Estimates from a network trained on simulations for possibly hypothetical materials

Compound	Space group	Theory	DOS at the Fermi level [per eV per atom]
orthorhombic Ni3AgTi2	Cmmm, #65	ML-r²SCAN	0.665
SrCuRuO5	Fmmm	ML-r²SCAN	0.352
cubic Sc3ZrN4	Pm-3m, #221	ML-r²SCAN	0.134
monoclinic Cu4In3Mg12Si2	Pc, #7	ML-r²SCAN	0.274
Y4Hf3AlCu8	P63/mmc	ML-r²SCAN	0.669
trigonal FeRu2Sn4	P3m1, #156	ML-r²SCAN	0.460
Mg3Au4Sn	Im-3m	ML-r²SCAN	0.281
tetragonal W2MoIn4Mg2Ba6	P-4m2, #115	ML-r²SCAN	0.575
CaFe	R-3m	ML-r²SCAN+rVV10	0.76
orthorhombic Zn3YSr2	Fmmm, #69	ML-r²SCAN	0.690
rhombohedral Cu9CrMg12Hf	R-3, #148	ML-r²SCAN	0.360
cubic Al2CoZr3C	Fd-3m, #227	ML-r²SCAN	0.521
rhombohedral Mo7Ni9CaBa7P16	R3m, #160	ML-r²SCAN	0.427
Sc4PaSe2S	P2/m	ML-r²SCAN	0.606
monoclinic GaPr2Cl	P21/m, #11	ML-r²SCAN+rVV10	0.367
monoclinic Ga8NiCo3	P2/m, #10	ML-r²SCAN	0.365